Output of a DFT surrogate for materials that may not exist:

Ga3CoEr8 in P63mc, No. 186 | ML-DFT (r2SCAN) | lowest plasmon: 13.6 eV
K3B20 in Cmmm, No. 65 | ML-DFT (r2SCAN) | interband ε2 (1.25 eV): 1.17
SnCs2TeAs2 in R3m, No. 160 | ML-DFT (r2SCAN) | ionic permittivity: 3.32
Ti3Bi2S6 in P63/mcm, No. 193 | ML-r²SCAN+rVV10 | cohesive energy: 4.66 eV/atom
IrY2RuCa8 in P2/m, No. 10 | ML-DFT (r2SCAN) | reflectance (633 nm): 58.1 %
Mo7AgBaC3 in P-3m1, No. 164 | ML-DFT (r2SCAN) | spin polarisation of current: 3 %
BaPd2CuGa in P4/nmm | ML-DFT (r2SCAN) | reflectance (550 nm): 52.1 %
BiAu2Ca2P in P-6m2, No. 187 | ML-r²SCAN+rVV10 | formation energy with spin-orbit coupling: -0.84 eV/atom
W2LaAs5 in P21, No. 4 | ML-r²SCAN+rVV10 | lowest plasma frequency: 1.02 eV
Nd3S2Cl5 in Pmm2 | ML-DFT (r2SCAN) (remark: 4f levels left out) | r2SCAN gap without the coupling: 3.23 eV
Pd5Cu2Be8Mn in Pc, No. 7 | ML-DFT (r2SCAN) | size of the spin polarisation at Fermi level: 0.4 %
PtSr3O4 in I4/mmm, No. 139 | ML-hybrid DFT (HSE06) | refractive index: 2.06